Rough figures, taken from calculations and perturbed at random

Formula, Case, Method, Remark, Result
GaN, "+3 state of Ta_i, wurtzite", approximate r2SCAN, "In r2SCAN a form with the displaced host atom further from the guest, or the host further rearranged, lies up to 0.2 eV below the lowest compact form", activation energy for migration (within the (0 0 1) plane) 1.3 eV
La2O3, "substitutional Ga on the La sublattice diffusing with a La vacancy in the -3 charge state, hexagonal", approximate r2SCAN, -, hopping barrier for long-range diffusion (within the (0 0 1) plane) 1.23 eV